Estimated by a model fitted to DFT

| Compound | Space group | Case | Functional | Remark | Result |
|---|---|---|---|---|---|
| CaF2 | Fm-3m | Y on Ca's site next to interstitial K | ML-DFT-HSE06 | - | binding energy (positive if they attract) (Y_Ca(+1) + K_i(+1) → Y_Ca–K_i(+2)) -0.36 eV |
| monoclinic zirconium(IV) oxide | - | defect pair of F at an interstitial site and a W dopant on a Zr site | surrogate DFT-HSE06 | - | binding energy (positive if they attract) (W_Zr(0) + F_i(-1) → W_Zr–F_i(-1)) 0.09 eV |
| diamond-cubic elemental silicon | - | Li–vacancy pair moving on the Si sublattice, charge state +1 | surrogate DFT-r2SCAN | - | migration barrier 1.37 eV |
| β-gallium sesquioxide | C2/m | defect pair of a Sc dopant on a Ga site and an Ag dopant on a Ga site | ML-DFT-HSE06 | shallow levels aren't counted | transition level above valence band (-1/-2) 1.93 eV |
| tetragonal strontium titanium trioxide | I4/mcm | defect pair of a Zn dopant on a Ti site and a Mo dopant on a Sr site | estimated DFT-HSE06 | - | binding energy (positive if they attract) (Fermi level at mid-gap) 0.42 eV |
| ordered Hf$_{0.5}$Zr$_{0.5}$O$_{2}$ | Pc | defect pair of Cu at an interstitial site and an Y dopant on a Zr site, an ordered alloy | ML-estimated DFT-HSE06 | - | binding energy (positive if they attract) (between neutral defects) 4.66 eV |
| zinc-blende boron monoarsenide | - | Mn–vacancy pair moving on the B sublattice, charge state 0 | ML-estimated DFT-r2SCAN | - | migration barrier 3.58 eV |
| zircon-type ZrSiO$_{4}$ | - | defect pair of Si on the O site and a Mn dopant on a Si site | surrogate DFT-HSE06 | - | binding energy (positive if they attract) (between neutral defects) 3.17 eV |
| CuAu-type In$_{0.5}$Ga$_{0.5}$As | - | defect pair of a Fe dopant on an In site and a Ba dopant on an In site, an ordered alloy | ML-predicted DFT-HSE06 | - | binding energy (positive if they attract) (Ba_In(-1) + Fe_In(0) → Ba_In–Fe_In(-1)) 0.18 eV |
| monoclinic hafnium(IV) oxide | P2$_{1}$/c | defect pair of a Ca dopant on a Hf site and an Ag dopant on a Hf site | ML-predicted DFT-HSE06 | shallow levels aren't counted | transition level above valence band (-4/-5) 2.66 eV |
| zinc-blende InP | F-43m | Ga on In's site next to a vacancy of P | surrogate DFT-HSE06 | - | binding energy (positive if they attract) (between neutral defects) 0.19 eV |
| rhombohedral perovskite lanthanum aluminium oxide | - | defect pair of Cr at an interstitial site and a Zr dopant on a La site | ML-DFT-HSE06 | shallow levels aren't counted | transition level above valence band (+2/+1) 3.75 eV |